NbS on O-terminated diamond(111) was studied in ML-r2SCAN with HSE06 band edges (remark: this method failed a lab check), where its electron Schottky barrier equals 3.34 eV. V3Sn on 4H-SiC(0001) was studied in ML-r2SCAN with HSE06 band edges (remark: this method failed a lab check), where its electron Schottky barrier equals 0.88 eV. ErPt3 on c-BN(001) was studied in ML-r2SCAN with HSE06 band edges (remark: this method failed a lab check; 4f levels left out), where its electron Schottky barrier equals 3.79 eV. Within ML-r2SCAN with HSE06 band edges, La3S4 on Si(111), with segregated As (remark: this method failed a lab check) is found to have an electron Schottky barrier of 0.22 eV.